Approximate values from a learned model (not simulated directly):

We ran ML-r2SCAN on EuGe$_{2}$ (Cmmm, No. 65) and found that its plasma frequency is 2.9 eV.

When the (01-15) surface of Li2ZrTeS6 (R3) is calculated with ML-r2SCAN, the surface energy is 0.3 J/m².

When amorphous SiO2/HfO2 with an oxide layer of 75% Tb and 25% Ti is calculated with ML-r2SCAN (remark: a learned potential made the glass; this method failed a lab check; the HfO2 is largely crystalline), the threshold shift is -0.30 V.

We ran ML-r²SCAN+rVV10 with HSE06 band edges on Fm-3m Pt(110) on Pnma SrCaSn(001) (remark: this method failed a lab check) and found that its electron barrier is 0.6 eV.

When the B2 HoMg(100)/cubic calcium oxide (100) interface is calculated with ML-r²SCAN+rVV10 (remark: this method failed a lab check), the work of separation is 1.0 J/m².

We ran ML-PBEsol on La$_{2}$YSi$_{6}$Ni$_{9}$ (P312, No. 149) and found that its bulk modulus is 144 GPa.

We ran ML-r2SCAN on SrGdIn$_{2}$Au$_{4}$ (P2, No. 3) and found that its estimated band gap is 0.0 eV.

We ran ML-HSE06 on the (101) surface of CaMoO4 (I41/a) (from the bulk band edges) and found that its ionization potential is 7.3 eV.

When In vacancy (V$_\text{In}$) diffusion in ordered In$_{0.125}$Ga$_{0.875}$As (F$\bar{4}$3m, No. 216) (ion charge: 3, path: the easiest) is calculated with ML-r²SCAN on a learned potential's paths, the migration barrier is 2.1 eV.

When Na$_{2}$Au$_{3}$Bi$_{5}$(100) (Ibam, No. 72) is calculated with ML-r2SCAN, the surface energy is 0.3 J/m².

We ran ML-HSE06 + SOC on the In$_{0.125}$Al$_{0.875}$N/Al$_{0.75}$Ga$_{0.25}$N interface, coherently strained to (0001)-oriented GaN (remark: this method failed a lab check) and found that its hole barrier from the first layer into the second is 0.0 eV.

When IrPd$_{3}$Pt$_{12}$ (P4/mmm, No. 123) is calculated with ML-r2SCAN, the plasma frequency is 5.8 eV.